formula & symmetry & theory & B0 [GPa] \\
\hline
Sr3Ca5Mg2O10 & P3121 & ML-r²SCAN & 113 \\